Machine-learning estimates for known or invented materials (not calculations):

* hexagonal CrSb(10-10) deposited on monoclinic AlGa3N4(010) [wurtzite (11-20)]: ML-r2SCAN+rVV10 (remark: this method failed a lab check) ideal work of separation 1.13 J/m2
* cubic KCl(100) deposited on tetragonal CuBSe2(110): ML-r2SCAN+rVV10 (remark: this method failed a lab check) ideal work of separation 0.16 J/m2